Surrogate-model predictions

surrogate r2SCAN+rVV10 gives P41212 Ti5Si4(100) on Pnma ZrPtGe(001) a work of separation of 3.96 J/m².
surrogate r2SCAN+rVV10 gives P-3m1 Nd2O2S(0001) on P63/mmc BN(0001) a work of separation of 0.26 J/m².
surrogate r2SCAN+rVV10 predicts that F-43m ScPdSb(100) on F-43m BN(111)A has a work of separation of 2.08 J/m².
surrogate r2SCAN+rVV10 predicts that P63/m Ca5P3O12F(0001) on I4122 CdAs2(100) has a work of separation of 0.66 J/m².
surrogate r2SCAN+rVV10 gives a rhombohedral PdCoO$_2$(01$\bar{1}$2)/trigonal Ti$_6$O(0001) junction a work of separation of 5.11 J/m².
surrogate r2SCAN+rVV10 gives a rutile-type IrO$_2$(100)/orthorhombic CaSnO$_3$(100) junction (remark: this method failed a lab check: work of separation) a work of separation of 2.73 J/m².
surrogate r2SCAN+rVV10 gives an orthorhombic Si$_2$N$_2$O(100)/corundum-type Cr$_2$O$_3$(01$\bar{1}$2) junction a work of separation of 3.21 J/m².
surrogate r2SCAN+rVV10 predicts that P-3m1 Ag2F(10-10) on P-4m2 InGaSb2(100) [zincblende (110)] (remark: this method failed a lab check: work of separation) has a work of separation of 0.97 J/m².
surrogate r2SCAN+rVV10 gives a tetragonal CoSn$_2$(100)/cubic BeS(110) junction (remark: this method failed a lab check: work of separation) a work of separation of 0.37 J/m².
surrogate r2SCAN+rVV10 gives an orthorhombic Cu$_2$GeTe$_3$(010)/cubic LaPd$_3$(100) junction a work of separation of 1.93 J/m².
surrogate r2SCAN+rVV10 predicts that Ca(001) on C-terminated Ti$_3$AlC(111) (antiperovskite structure) (remark: this method has passed no lab check, and failed one on pairs that react) has a work of separation of 2.32 J/m².
surrogate r2SCAN+rVV10 predicts that an α-V$_3$S(110)/cubic ScPtSb(110) junction (remark: this method failed a lab check: work of separation) has a work of separation of 2.27 J/m².
surrogate r2SCAN+rVV10 predicts that a cubic CoSi(110)/tetragonal Mo$_5$Ge$_3$(110) junction has a work of separation of 3.48 J/m².
surrogate r2SCAN+rVV10 gives an orthorhombic LaRh(010)/tetragonal Cr$_5$B$_3$(112) junction a work of separation of 2.74 J/m².
surrogate r2SCAN+rVV10 predicts that CuPd(110) on MgTiO$_3$(10$\bar{1}$4) (ilmenite structure) (remark: this method failed a lab check: a work of adhesion's change between two substrates) has a work of separation of 1.1 J/m².
surrogate r2SCAN+rVV10 predicts that a cubic ZrC(100)/tetragonal WSi$_2$(001) junction has a work of separation of 4.25 J/m².